{"compound": "Zn5Sb2H6C4Br4O10", "space_group": "R32", "method": "ML-DFT-r2SCAN", "constant-volume specific heat capacity at 298 K [J/(g K)]": 0.460}
{"compound": "Ba2CaTe3", "space_group": "Immm", "method": "ML-r²SCAN+rVV10", "constant-volume specific heat capacity at 298 K [J/(g K)]": 0.210}
{"compound": "Be2Sb2O7", "space_group": "Fd-3m", "method": "ML-DFT-r2SCAN", "constant-volume specific heat capacity at 298 K [J/(g K)]": 0.480}
{"compound": "Y4Th6Se3S3N8", "space_group": "P31m", "method": "ML-DFT-r2SCAN", "constant-volume specific heat capacity at 298 K [J/(g K)]": 0.241}
{"compound": "GaAlGe2Se2", "space_group": "R3m", "method": "ML-r²SCAN+rVV10", "constant-volume specific heat capacity at 298 K [J/(g K)]": 0.344}
{"compound": "YCu2O5", "space_group": "Pbam", "method": "ML-r²SCAN+U", "constant-volume specific heat capacity at 298 K [J/(g K)]": 0.512}
{"compound": "MgTiTeO6", "space_group": "P321", "method": "ML-DFT-r2SCAN", "constant-volume specific heat capacity at 298 K [J/(g K)]": 0.543}
{"compound": "Ca3Sn2", "space_group": "P43212", "method": "ML-DFT-r2SCAN", "constant-volume specific heat capacity at 298 K [J/(g K)]": 0.341}
{"compound": "GaPaO4", "space_group": "C2/m", "method": "ML-DFT-r2SCAN", "constant-volume specific heat capacity at 298 K [J/(g K)]": 0.322}
{"compound": "RbLaMnWO6", "space_group": "P21", "method": "ML-r²SCAN+U", "constant-volume specific heat capacity at 298 K [J/(g K)]": 0.362}
{"compound": "Ba2LiMn3ZnO9", "space_group": "P21/c", "method": "ML-r²SCAN+U", "constant-volume specific heat capacity at 298 K [J/(g K)]": 0.476}
{"compound": "C4H16CoN11O3", "space_group": "Cm", "method": "ML-r²SCAN+rVV10", "constant-volume specific heat capacity at 298 K [J/(g K)]": 1.12}
{"compound": "C6H6CsN5", "space_group": "Pmmn", "method": "ML-r²SCAN+rVV10", "constant-volume specific heat capacity at 298 K [J/(g K)]": 0.729}
{"compound": "Ba2WS5", "space_group": "Pna21", "method": "ML-DFT-r2SCAN", "constant-volume specific heat capacity at 298 K [J/(g K)]": 0.295}
{"compound": "KEuPS4", "space_group": "I41/acd", "method": "ML-DFT-r2SCAN", "constant-volume specific heat capacity at 298 K [J/(g K)]": 0.444}
{"compound": "Sr3La3In5Ru", "space_group": "P-6m2", "method": "ML-DFT-r2SCAN", "constant-volume specific heat capacity at 298 K [J/(g K)]": 0.218}
{"compound": "Ba2Al3H13", "space_group": "P42/m", "method": "ML-DFT-r2SCAN", "constant-volume specific heat capacity at 298 K [J/(g K)]": 0.570}
{"compound": "CsSc4BN4O6", "space_group": "P-1", "method": "ML-r²SCAN+U", "constant-volume specific heat capacity at 298 K [J/(g K)]": 0.585}
{"compound": "Cs2AuI5", "space_group": "I4mm", "method": "ML-r²SCAN+rVV10", "constant-volume specific heat capacity at 298 K [J/(g K)]": 0.180}
{"compound": "Ba3LaBi2O9", "space_group": "P-3m1", "method": "ML-DFT-r2SCAN", "constant-volume specific heat capacity at 298 K [J/(g K)]": 0.294}
{"compound": "GeTl2O4", "space_group": "Fd-3m", "method": "ML-r²SCAN+U", "constant-volume specific heat capacity at 298 K [J/(g K)]": 0.260}
{"compound": "SrCa5Se6", "space_group": "C2/m", "method": "ML-r²SCAN+rVV10", "constant-volume specific heat capacity at 298 K [J/(g K)]": 0.374}
{"compound": "scotlandite (lead sulfite)", "method": "ML-DFT-r2SCAN", "constant-volume specific heat capacity at 298 K [J/(g K)]": 0.325}
{"compound": "rubidium barium phosphate", "space_group": "Pnma", "method": "ML-DFT-r2SCAN", "constant-volume specific heat capacity at 298 K [J/(g K)]": 0.405}
{"compound": "CoAl3(ScO3)4", "space_group": "R32", "method": "ML-DFT-r2SCAN", "constant-volume specific heat capacity at 298 K [J/(g K)]": 0.694}
{"compound": "Cd(H2SO4)2(HSO4)2", "space_group": "P-1", "method": "ML-r²SCAN+rVV10", "constant-volume specific heat capacity at 298 K [J/(g K)]": 0.709}
{"compound": "Na3Mg2TaO6", "space_group": "C2/m", "method": "ML-DFT-r2SCAN", "constant-volume specific heat capacity at 298 K [J/(g K)]": 0.591}
{"compound": "Mg2In2Se5", "space_group": "P-3m1", "method": "ML-r²SCAN+rVV10", "constant-volume specific heat capacity at 298 K [J/(g K)]": 0.316}
{"compound": "Sc2GaN3", "space_group": "Pbcn", "method": "ML-DFT-r2SCAN", "constant-volume specific heat capacity at 298 K [J/(g K)]": 0.558}
{"compound": "RuSnSe", "space_group": "Pca21", "method": "ML-DFT-r2SCAN", "constant-volume specific heat capacity at 298 K [J/(g K)]": 0.235}
{"compound": "ZnCo3F8", "space_group": "C222", "method": "ML-r²SCAN+U", "constant-volume specific heat capacity at 298 K [J/(g K)]": 0.648}
{"compound": "ErScSe3", "space_group": "Pnma", "method": "ML-DFT-r2SCAN", "constant-volume specific heat capacity at 298 K [J/(g K)]": 0.264}